Crystal; Space group; Functional; Intraband plasma frequency [eV]
ordered BaGa1.5Al0.5; Pmmn; ML-DFT-r2SCAN; 2.36
Y2TiMn4Nb8Ga3; C2/m; ML-DFT-r2SCAN; 2.07